{"formula": "a-Zr₀.₆₆Si₀.₂₃Mg₀.₁₁O₁.₈₉", "xc": "ML-r2SCAN", "remark": "a learned potential made the glass", "static dielectric constant": 16.8}
{"formula": "AuTl₂", "sg": "I4/mcm", "xc": "ML-r2SCAN", "estimated band gap [eV]": 0.00}
{"formula": "Zr₆AlSb₂", "sg": "P6̄2m", "xc": "ML-r2SCAN", "compression modulus [GPa]": 113}
{"formula": "CuNiZnF₆", "sg": "P4₂nm", "xc": "ML-r2SCAN+U", "effective mass of a hole (m*h) [m_0]": 7.9}